# Estimates from a network trained on simulations for possibly hypothetical materials (not first-principles results)

Calculations on Mg2O(CN2) (P-3m1) with ML-HSE yield an estimated energy band gap of 5.03 eV.
Calculations on tetragonal Pb₂₆MgS₂₇ (I4/mmm, tetragonal) with ML-HSE yield an estimated energy band gap of 0.79 eV.